Rough figures, taken from calculations and perturbed at random.

For a complex of the H interstitial and a F dopant on an O site in sinoite (N2OSi2), the metastable double donor level (+2/+1) below Ec expected from approximate HSE06 is about 3.4 eV.
We consider a complex of the H interstitial and a N dopant on an O site in bixbyite In2O3 (Ia-3) (remark: N_O–H_i(+4) may not be converged), for which the approximate HSE06 metastable transition level (+5/+4) below Ec is 2.7 eV.
The metastable acceptor level (0/-1) below Ec that approximate HSE06 assigns to a complex of the H interstitial and a Mg dopant on a Hf site in HfO4Zr (Pc, an ordered alloy) is about 4.5 eV.
For a complex of a Ti vacancy and a F dopant on an O site in anatase O2Ti (I4_1/amd), approximate HSE06 gives the metastable double acceptor level (-1/-2) below Ec as about 1.43 eV.
At the approximate HSE06 level, the metastable triple donor level (+3/+2) below Ec for a complex of a Si antisite on the C site and a F dopant on a C site in 4H-CSi (P6_3mc) is about 1.91 eV.
If approximate HSE06 is used for a complex of a Mg dopant on a Ti site and a Mg dopant on a Ti site in tetragonal O3SrTi (I4/mcm) (remark: sensitive to the host's soft mode; the perfect host can distort, which the reference lacks; the host may rearrange around Mg_Ti–Mg_Ti(-2)), the resulting metastable triple acceptor level (-2/-3) below Ec is about 2.38 eV.
Turning to a complex of the H interstitial and an O dopant on a F site in fluorite CaF2, the approximate HSE06 metastable acceptor level (0/-1) below Ec amounts to 0.2 eV.
Based on approximate HSE06, the metastable triple donor level (+3/+2) below Ec for B on Al's site next to a vacancy of Al in wurtzite AlN (P63mc) (remark: B_Al–v_Al(+3) can rearrange into a lower defect; the host may rearrange around B_Al–v_Al(+3); B_Al–v_Al can rearrange into a lower defect) is estimated at 5.3 eV.
The approximate HSE06 number for the metastable double donor level (+2/+1) below Ec of a complex of the Li interstitial and a S dopant on an O site in monoclinic HfO2 (P2_1/c) (remark: a level of S_O–Li_i may be missing) is 4.4 eV.
Based on approximate HSE06, the metastable triple acceptor level (-2/-3) below Ec for a complex of a Mg dopant on a Zr site and a C dopant on an O site in monoclinic O2Zr (P2_1/c) is estimated at about 1.5 eV.
The metastable double acceptor level (-1/-2) below Ec that approximate HSE06 assigns to a complex of a Ti dopant on a Hf site and a Ba dopant on a Hf site in m-HfO2 is about 3.29 eV.
For a complex of the H interstitial and an Al dopant on a Zn site in zinc-blende SZn, the metastable double donor level (+2/+1) below Ec at the approximate HSE06 level of theory is 1.07 eV.
Within approximate HSE06, the metastable transition level (-4/-5) below Ec for an oxygen–hafnium divacancy in polar orthorhombic HfO2 (Pca2_1) (remark: v_Hf–v_O(-4) may not be converged) comes to about 1.07 eV.
